Output of a DFT surrogate for materials that may not exist (not calculations):

[ML-BEEF-vdW, on RPBE's structures] rhombohedral Zr5In2Mo3(0001) surface in R-3m: BEEF-vdW-computed energy of adsorption for CO = -2.59 eV
[ML-RPBE] CoInGe2 in P21/c, (011) surface: sulfur adsorption energy calculated with the RPBE functional = -0.65 eV
[an ML model of the study of adsorption in HSE06 (starting from r2SCAN's structures)] orthorhombic LaPrRh2(110) surface in Pnma: energy of sulfur adsorption with the Heyd–Scuseria–Ernzerhof (HSE06) functional = -2.78 eV
[ML-RPBE] tetragonal Ni2Pd5(116) surface in I4/mmm: hydrogen adsorption energy calculated with the RPBE functional = -0.35 eV
[ML-RPBE] monoclinic Sb2S7(010) surface in P2_1/c: hydrogen adsorption energy calculated with the RPBE functional = 0.66 eV
[ML-r2SCAN] tetragonal Co5GeB2(001) surface in I4/mcm: r2SCAN-calculated adsorption energy E_ads for OOH = 3.08 eV
[an ML model of the study of adsorption in HSE06+D4 (starting from r2SCAN's structures)] orthorhombic Ti9CrFeIr8Rh3(110) surface in Pmmm: energy of adsorption of hydrogen from D4-corrected HSE06 = -1.10 eV
[an ML model of the study of adsorption in HSE06+D4 (starting from r2SCAN's structures)] cubic Hf4C(110) surface in Pm-3m: CO adsorption energy (HSE06+D4) = -3.77 eV
[ML-r2SCAN] monoclinic Ta4Si(20-1) surface in C2/m: H adsorption energy (r2SCAN) = -1.12 eV
[an ML model of the study of adsorption in HSE06+D4 (starting from r2SCAN+rVV10's structures)] trigonal Y2PaC2(0001) surface in P-3m1: CO adsorption energy (HSE06+D4) = -2.26 eV
[ML-r2SCAN] TcCo2Ru in P3m1, (10-10) surface: H adsorption energy (r2SCAN) = -0.75 eV
[ML-BEEF-vdW, on RPBE's structures] tetragonal Sr3Ga10Te10Se6S6(100) surface in P4: E_ads(N) from BEEF-vdW = 1.54 eV
[an ML model of the study of adsorption in HSE06+D4 (starting from r2SCAN+rVV10's structures)] triclinic MgRhSb4(110) surface in P-1: energy of adsorption of oxygen from D4-corrected HSE06 = 0.03 eV
[ML-RPBE] monoclinic Pt2Bi2Te(100) surface in P2_1/m: hydrogen adsorption energy calculated with the RPBE functional = 0.11 eV
[ML-RPBE] Y2AlTe in Cmcm, (112) surface: nitrogen adsorption energy calculated with the RPBE functional = -1.57 eV
[ML-RPBE] orthorhombic Li2V6C11(130) surface in Fmmm: carbon adsorption energy calculated with the RPBE functional = 2.29 eV
[ML-r2SCAN] BiCo2O6 in P-31m, (11-22) surface: r2SCAN-calculated adsorption energy E_ads for CH3 = -0.77 eV
[an ML model of the study of adsorption in HSE06 (starting from r2SCAN's structures)] rhombohedral Ca3Zr12AlBi3O33(11-20) surface in R-3: adsorption energy E_ads of NH3 calculated with the HSE06 hybrid functional = -1.10 eV
[an ML model of the study of adsorption in HSE06 (starting from r2SCAN's structures)] Ca2VWO6 in P21/c, (110) surface: energy of hydrogen adsorption with the Heyd–Scuseria–Ernzerhof (HSE06) functional = -0.62 eV
[ML-RPBE] tetragonal Hf6Cu3Si3Pd5(001) surface in P4/nmm: hydrogen adsorption energy calculated with the RPBE functional = -0.14 eV
[ML-RPBE] cubic Al8As7N(110) surface in F-43m: hydrogen adsorption energy calculated with the RPBE functional = -0.18 eV
[ML-r2SCAN] HfZrCuZn in P4mm, (100) surface: H adsorption energy (r2SCAN) = -1.05 eV
[ML-RPBE] cubic Tl3HgO4(211) surface in Pm-3m: adsorption energy of OH calculated with the RPBE functional = 1.18 eV
[ML-RPBE] tetragonal UNiRh2(111) surface in P4/mmm: chlorine adsorption energy calculated with the RPBE functional = -1.61 eV